These calculated values have been blurred a little, so none is exact.

In the case of the N vacancy in zinc-blende BN (remark: v_N can rearrange into a lower defect), the acceptor ionization energy (0/-) from approximate DFT-r2SCAN is 4.19 eV.
For substitutional C on the S site complexed with substitutional Ta on the W site in tungstenite (WS₂) (P6₃/mmc), approximate DFT-HSE06 gives the Eb (C(S) (q = 0) + Ta(W) (q = -1) -> (C(S)-Ta(W)) (q = -1), isolated defects minus complex) as about 0.0 eV.
In this work, the metastable (3+/2+) triple donor level below the conduction band for substitutional Ge on the Ga site complexed with substitutional S on the O site in monoclinic Ga₂O₃ at the approximate DFT-HSE06 level is about 2.71 eV.
Going by approximate r2SCAN with HSE06 band edges, the Schottky barrier height for holes for ZnO(0001̄) covered by YTe (remark: this method failed its lab check) should be about 1.97 eV.
With exchange and correlation described by approximate DFT-HSE06, the Eb (neutral pair from neutral constituents, isolated defects minus complex) for substitutional Cd on the In site complexed with an interstitial H atom in zinc-blende InP is about 2.5 eV.
The entry for cubic La₂O₃(110) grown on cubic MgAl₂O₄(110) records the approximate r2SCAN+rVV10 ideal work of separation as 1.7 J m⁻².
Checked the approximate DFT-HSE06 E_seg (from bulk Si) for Te replacing Ge or Si at the interface between Si₀.₅Ge₀.₅ and the Si(001) substrate (1.69×10¹⁴ per cm²) (remark: the alloy is an ordered stand-in) and got about -0.05 eV.
In the case of InAs0.0625P0.9375/InAs0.1875P0.8125 on InP(001), the conduction band offset ΔEc (positive if lower in InAs₀.₀₆₂₅P₀.₉₃₇₅) from approximate HSE06 with spin–orbit coupling is about 0.08 eV.
The approximate DFT-r2SCAN energy barrier for three-dimensional migration for vacancy-assisted diffusion of substitutional Co on Ta sites in bcc Ta is about 0.77 eV.
Estimated migration energy barrier Em parallel to the (0 0 1) plane for Cd migration by the vacancy mechanism in BeO (P63mc, wurtzite, on Be's site, paired with a vacancy of Be, charge -2) (approximate DFT-HSE06): about 2.28 eV.
Q: What is the approximate DFT-r2SCAN migration energy barrier Em parallel to the (0 0 1) plane for Au diffusing interstitially in wurtzite BeO (q=-1) (remark: In r2SCAN a form with the displaced host atom further from the guest, or the host further rearranged, lies up to 0.3 eV below the lowest compact form)? A: 1.6 eV.
Approximate DFT-HSE06 Eb (neutral pair from neutral constituents, isolated defects minus complex) for a tin divacancy in tetragonal SnO (remark: the host may rearrange around v_Sn–v_Sn(-2)): 0.0 eV.
Approximate DFT-HSE06 | substitutional Mg on the Si site complexed with substitutional Mg on the Si site in α-quartz SiO₂ (remark: Mg_Si–Mg_Si can rearrange into a lower defect; the host may rearrange around Mg_Si(0)) | Eb (neutral pair from neutral constituents, isolated defects minus complex) | 4.8 eV
